# Estimates from a network trained on simulations for real and hypothetical materials

| crystal | space group | method | Debye temperature [K] |
|---|---|---|---|
| Ag2Mn3Se2 | C2/m | ML-r²SCAN | 219 |
| Ti-Ta-Zn compound TiTaZn2 | P4/mmm | ML-r²SCAN | 369 |
| InMoO4Cl | C2/m | ML-r²SCAN | 253 |
| Au8CaLa24Rh3Sb6 | I4/mmm | ML-r²SCAN | 175 |